Predictions of a model fitted to DFT for real and hypothetical materials:

Task: estimate the ML-DFT (r2SCAN) result for SnCu(TeO3)2 (No. 15) (T = 300 K).
Answer: lattice thermal conductivity κL for 100 nm grains 1.97 W/m-K